Q: What does ML-DFT (r2SCAN) give for WRh3Al2 [P4/mmm]?
A: The elastic stiffness C66 is 120.7 GPa.

Q: What does ML-r2SCAN+U give for Ba2MnVTe6 [P1]?
A: The elastic stiffness C66 is 12.9 GPa.

Task: estimate the ML-DFT (r2SCAN) result for tetragonal intermetallic Fe2Cd [I4/mmm, #139].
Answer: elastic stiffness C66 50.2 GPa

Q: What does ML-DFT (r2SCAN) give for tetragonal As8Mn3O10Sm10 [I4/m, #87]?
A: The elastic stiffness C66 is 53.5 GPa.

Q: What does ML-DFT (r2SCAN) give for tetragonal At2K2O4Se2Ti [I4/mmm, #139]?
A: The elastic stiffness C66 is 30.9 GPa.

Q: What does ML-DFT (r2SCAN) give for Co19Ge12 [C2]?
A: The elastic stiffness C66 is 77.3 GPa.

Task: estimate the ML-DFT (r2SCAN) result for tetragonal intermetallic Mg2NiAu [P4/m, #83].
Answer: elastic stiffness C66 50.1 GPa

Q: What does ML-r2SCAN+rVV10 give for monoclinic Ba2MgO6P2 [C2/c, #15]?
A: The elastic stiffness C66 is 33.7 GPa.

Task: estimate the ML-DFT (r2SCAN) result for tetragonal B2Be5Si [I4/mcm, #140].
Answer: elastic stiffness C66 116.2 GPa

Task: estimate the ML-r2SCAN+rVV10 result for monoclinic C4H10Cl2MnN2 [C2/c, #15].
Answer: elastic stiffness C66 7.5 GPa

Task: estimate the ML-DFT (r2SCAN) result for monoclinic intermetallic Ca8Ga2Al [C2/m, #12].
Answer: elastic stiffness C66 25.1 GPa

Q: What does ML-DFT (r2SCAN) give for orthorhombic intermetallic BaCaGa2 [Cmcm, #63]?
A: The elastic stiffness C66 is 15.1 GPa.

Q: What does ML-DFT (r2SCAN) give for orthorhombic intermetallic SrCaPt10 [Pmmm, #47]?
A: The elastic stiffness C66 is 76.5 GPa.

Task: estimate the ML-DFT (r2SCAN) result for tetragonal intermetallic TiCrAl6 [P4/mmm, #123].
Answer: elastic stiffness C66 123.8 GPa

Q: What does ML-DFT (r2SCAN) give for orthorhombic yttrium scandium aluminum silicide Y2Sc4Al9Si12 [Cmce, #64]?
A: The elastic stiffness C66 is 59.7 GPa.

Task: estimate the ML-r2SCAN+rVV10 result for monoclinic barium calcium gallium antimonide BaCa2Ga2Sb4 [C2/m, #12].
Answer: elastic stiffness C66 20.3 GPa

Task: estimate the ML-DFT (r2SCAN) result for orthorhombic intermetallic La2RhCu3 [Pmm2, #25].
Answer: elastic stiffness C66 14.6 GPa

Q: What does ML-DFT (r2SCAN) give for Na5Se [C2/m]?
A: The elastic stiffness C66 is 2.9 GPa.

Q: What does ML-r2SCAN+rVV10 give for Ca2GeS4 [Pnma]?
A: The elastic stiffness C66 is 19.0 GPa.

Task: estimate the ML-DFT (r2SCAN) result for orthorhombic intermetallic Ta2Mn5Al5Rh12 [Cmmm, #65].
Answer: elastic stiffness C66 81.9 GPa

Task: estimate the ML-DFT (r2SCAN) result for orthorhombic sodium carbide NaC5 [Pnma, #62].
Answer: elastic stiffness C66 115.4 GPa

Q: What does ML-DFT (r2SCAN) give for tetragonal intermetallic HfZn2In [P4/mmm, #123]?
A: The elastic stiffness C66 is 80.9 GPa.

Q: What does ML-DFT (r2SCAN) give for Ba6YZn2Ga7 [I4/m]?
A: The elastic stiffness C66 is 19.0 GPa.

Q: What does ML-DFT (r2SCAN) give for SrGa5Al6 [Immm]?
A: The elastic stiffness C66 is 21.8 GPa.

Q: What does ML-r2SCAN+U give for orthorhombic holmium cobalt oxide HoCoO3 [Pnma, #62]?
A: The elastic stiffness C66 is 135.3 GPa.

Task: estimate the ML-DFT (r2SCAN) result for monoclinic gold silver silicide Au2AgSi6 [C2/m, #12].
Answer: elastic stiffness C66 43.9 GPa

Task: estimate the ML-DFT (r2SCAN) result for monoclinic BaFO3 [P2_1/m, #11].
Answer: elastic stiffness C66 17.3 GPa

Q: What does ML-r2SCAN+rVV10 give for monoclinic Ag2S3TeY2 [Cm, #8]?
A: The elastic stiffness C66 is 28.9 GPa.

Q: What does ML-DFT (r2SCAN) give for orthorhombic AgCoHfLa5Sc [C222, #21]?
A: The elastic stiffness C66 is 16.7 GPa.

Q: What does ML-DFT (r2SCAN) give for tetragonal Bi2CNb4 [I4/m, #87]?
A: The elastic stiffness C66 is 61.2 GPa.

Q: What does ML-DFT (r2SCAN) give for triclinic intermetallic CaLaGa2Ag2 [P-1, #2]?
A: The elastic stiffness C66 is 29.1 GPa.

Task: estimate the ML-r2SCAN+rVV10 result for tetragonal titanium tin oxide Ti2SnO6 [P4_2/nmc, #137].
Answer: elastic stiffness C66 206.1 GPa